Rough figures, taken from calculations and perturbed at random

Compound & Symmetry & Case & Theory & Remark & Result \\
\hline
HfO2 & Pca21 & C_O-Zr_Hf complex & approximate HSE06 & the host may rearrange around C_O–Zr_Hf(+4); C_O–Zr_Hf(+4) may not be converged; the host may rearrange around C_O(+4) & binding energy (positive if they attract) (C_O(+4) + Zr_Hf(0) → C_O–Zr_Hf(+4)) 0.25 eV \\
β-Ga2O3 & C2/m & Li on Ga's site next to interstitial Li & approximate HSE06 & - & binding energy when E_F lies at mid-gap 1.76 eV \\
alpha-quartz SiO2 & P3221 & Li interstitial in the first coordination shell of one Sn atom in place of a host Si atom & approximate HSE06 & the host may rearrange around Sn_Si–Li_i(-1); the host may rearrange around Li_i(-1) & pair binding energy for a Fermi level at the conduction band's bottom 2.43 eV \\